Neural-network predictions:

Formula	Symmetry	System	Functional	Activation energy for migration [eV]
CdBa2Sb2	Ibam, No. 72	Cd_i migration, ion charge: 2, path: the easiest	ML-HSE06 on a learned potential's paths	0.69
HgCd3ZnMg3S8	P1, No. 1	Hg_i migration, ion charge: 1, path: the easiest	ML-HSE06 on a learned potential's paths	0.59
Eu6Ti5C7N	Imm2	Eu migration by the interstitial mechanism, path: the easiest	ML-r2SCAN+rVV10 on a learned potential's paths	1.29
Np3Th5S8	R-3m, No. 166	Np_i migration, path: the easiest	ML-r2SCAN on a learned potential's paths	1.12